Surrogate-model predictions for known or invented materials (not calculations)

Formula	Space group	Case	Method	Remark	Result
orthorhombic Ag₂Ge₃Ru₂Zr	Pnma, No. 62	-	ML-r2SCAN meta-GGA	-	plasma frequency 2.78 eV
HfW2O8	P213	Te on Hf's site	an ML model of the study of a defect (r2SCAN, against HSE06's band edges)	further charges may be stable	defect's formation energy in mid-gap, under the growth that favours it 1.01 eV
orthorhombic AcBa₃Mn₂O₈	Amm2, No. 38	-	ML-HSE06 hybrid DFT	-	estimated band gap 0.00 eV
La₀.₅Bi₀.₅Ga₀.₅Sc₀.₅O₃/PbZrO₃ heterostructure (substrate: La₀.₅Bi₀.₅ScO₃(001))	-	-	an ML model of a dielectric-dependent hybrid + SOC	this method failed a lab check	electron barrier from the first layer into the second -0.26 eV
rhombohedral Ga₁₂O₃₂Pb₅Sb₃Y	R3m, No. 160	-	ML-r2SCAN meta-GGA	-	hole mass 6.0 m_e
orthorhombic ordered Ti₀.₇₅Hf₀.₂₅O₂	Cmmm, No. 65	-	ML-r2SCAN meta-GGA	without LO-TO splitting	top optical phonon 807 cm-1
rhombohedral Ho₄Mg₃O₉	R32, No. 155	-	ML-r2SCAN meta-GGA	4f levels left out	estimated band gap 4.19 eV
rhombohedral AsGaO₃	R-3, No. 148	-	ML-PBE0	-	electronic permittivity 3.32